Output of a DFT surrogate for materials that may not exist (not first-principles results).

At the ML-r2SCAN level, F4InNaZn [P21/m] shows a ΔEf of -2.45 eV/atom.

According to ML-r2SCAN, CSc6Se2 [P21/c] has a ΔEf of -0.99 eV/atom.